Estimates, from a fitted model

Each compound, then its ML-estimated bandgap [eV]
Sr1.7Ca0.3ZnCu2S2O2 (I4/mmm): 2.66
RbLu0.9Y0.1S2: 3.93
EuHgSbSe4: 1.32
Ba2NiCrO6: 1.20
Sr2Ni0.5Zn0.5TeO6: 3.81
NaBeH3: 5.37
H4C7Se2: 2.54
MgSnAs2: 1.11
Pt(SeO3)2: 2.47
GaSb0.46As0.54 (F-43m): 0.77
Ca3Ta2BeO9: 4.67
K6TlAg3As4: 0.91
Na2TbFe2BiO7: 1.94
AgB3BaS6: 2.83
P0.01Br3N0.99: 2.59
CaRh2Se4: 0.79
In1.35Ga0.65HgSe4: 1.64
Sr0.95Ti0.99Cu0.01O3: 3.18
CrNi2O5: 1.54
Ca2YSbO6: 4.17
Na0.99Ag0.01BiGe2O6: 3.47
Sr1.2Ba2.8Sb3Se8Cl: 1.45
Ca2LaTaO5.94Se0.06: 4.33
Ti3.6Ta0.4O7: 0.51